A fitted model's guesses for known or invented materials:

Task: estimate the ML-r²SCAN+rVV10 shifted to the HSE06 gap result for Sn(OH)Cl [P-1].
Answer: direct absorption at 589 nm 0.0 per μm

Task: estimate the ML-r²SCAN shifted to the HSE06 gap result for AcGa5O9 [P21/c].
Answer: direct absorption at 589 nm 0.0 per μm

Q: What does ML-r²SCAN shifted to the HSE06 gap give for FeAl2B28 [P1]?
A: The direct absorption at 589 nm is 14.0 per μm.

Task: estimate the ML-r²SCAN shifted to the HSE06 gap result for K4PdPtSe4 [Immm].
Answer: direct absorption at 589 nm 10.3 per μm